Estimates from a network trained on simulations for possibly hypothetical materials (not simulated directly)

## Mo3 Se2 Zr1 in Cmmm, No. 65
ML-r²SCAN+rVV10 results
shear modulus: 50 GPa

## In0.25Ga0.75As/GaAs0.75Sb0.25 on In0.125Al0.875As(001)
ML-HSE06 with spin–orbit coupling results
remark: this method failed a lab check
hole barrier from the first layer into the second: -0.27 eV

## B3 La1 O6 (10-11) surface in R3, No. 146, from the bulk band edges
ML-HSE06 results
ionization potential: 8.11 eV

## a-Se49S39In12
ML-r2SCAN results
remark: a learned potential made the glass
static dielectric constant: 10.0

## In0.5625Ga0.4375P0.9375Sb0.0625/Si0.875Sn0.125 on GaAs(110)
ML-HSE06 with spin–orbit coupling results
remark: this method failed a lab check
hole barrier from the first layer into the second: -0.29 eV

## Cs2 Hg3 Si1 Te6 in R-3, No. 148
ML-r2SCAN results
electronic permittivity by r2SCAN: 7.15

## Ge1 Pd2 Pt8 in C2/m, No. 12
ML-r2SCAN results
estimated band gap: 0.00 eV

## a-Mg33Se33Si28In6
ML-r²SCAN with HSE06's shift results
remark: a learned potential made the glass; this method failed a lab check
estimated Tauc gap: 2.00 eV

## Cd7 F45 Ga1 K7 Lu7 in P1, No. 1
ML-r2SCAN results
electronic permittivity by r2SCAN: 2.26

## Ca1 Fe1 O12 P3 Ti1 in R3c, No. 161
ML-r²SCAN+U and HSE06 results
static dielectric constant: 11.8

## (Nd,Mo)Ox-inserted amorphous SiO2/HfO2 (inserted cations: 50% Nd, 50% Mo)
ML-r2SCAN results
remark: a learned potential made the glass; this method failed a lab check; the HfO2 is largely crystalline
threshold shift: -0.377 V

## Nb68Bi28Ca4 amorphous alloy
ML-r2SCAN results
remark: a learned potential made the glass
formation energy: 0.16 eV/atom

## Ga2 Ge1 Nb2 Si1 (001) surface in Pm, No. 6
ML-r2SCAN results
surface energy: 1.45 J/m2

## As2 O7 Ti1 in C2/c, No. 15
ML-r²SCAN+rVV10 results
estimated band gap: 3.27 eV

## PbAs3Te4 in Pm-3m, Pb and As on each other's sites, charge: 0
ML-r²SCAN+rVV10 results
energy to exchange two nearby atoms: -0.19 eV

## In8 Si2 Sn1 Te19 Tl4 in C2, No. 5, N replacing Te (N_{Te})
ML-HSE06 results
remark: further charges may be stable
transition level above valence band (0/-1): 0.12 eV

## PtCoO2 contact on silicon(111), with interfacial Al
ML-r2SCAN results
interface energy: -4.61 J/m²

## Al4 O8 Sn1 Zr1 in C2/c, No. 15
ML-r2SCAN results
electronic permittivity: 4.03

## Ba4 Fe4 Se12 Sn1 (001) surface in P-421c, No. 114
ML-r²SCAN+rVV10 results
surface energy: 0.55 J/m2

## Fm-3m cadmium oxide (100) with a P63/mcm Zr5Si3(10-10) overlayer
ML-r²SCAN+rVV10 results
remark: this method failed a lab check
work of separation: 3.26 J/m²

## junction between LaAlxLu1−xO3 (x = 0.75) and calcium zirconate, (001) orientation, at the in-plane lattice constant of Sr0.5Pb0.5Zr0.75Ge0.25O3
an ML model of a dielectric-dependent hybrid with spin–orbit coupling results
remark: this method failed a lab check
hole barrier from the first layer into the second: 0.70 eV

## Ca4 S10 Si1 Y6 (110) surface in I-43m, No. 217
ML-r2SCAN results
work function: 2.43 eV

## As2 Mg1 Sr2 in I4/mmm, No. 139
ML-HSE06 results
electronic permittivity: 7.69

## Ga1 Ni8 Pt3 (110) surface in Cm, No. 8
ML-RPBE results
adsorption energy of H by RPBE: -0.44 eV